# Values estimated by a neural network

* InTlK2Te4 (#121): ML-r²SCAN+rVV10 cohesive energy including spin-orbit coupling 2.66 eV/atom
* K2SiCl6 (#225): ML-r²SCAN+rVV10 cohesive energy including spin-orbit coupling 3.46 eV/atom
* Cd2LiK3F9 (#164): ML-DFT-r2SCAN cohesive energy including spin-orbit coupling 3.54 eV/atom
* PtIr6La12 (#204): ML-DFT-r2SCAN cohesive energy including spin-orbit coupling 5.42 eV/atom
* RuTaZr (#63): ML-DFT-r2SCAN cohesive energy including spin-orbit coupling 6.86 eV/atom
* Pd2AuSi (#63): ML-DFT-r2SCAN cohesive energy including spin-orbit coupling 4.53 eV/atom
* Pt3Pd2Sn3ZrY3 (#216): ML-DFT-r2SCAN cohesive energy including spin-orbit coupling 5.28 eV/atom
* ScNi8Ca3O16 (#6): ML-DFT-r2SCAN cohesive energy including spin-orbit coupling 5.09 eV/atom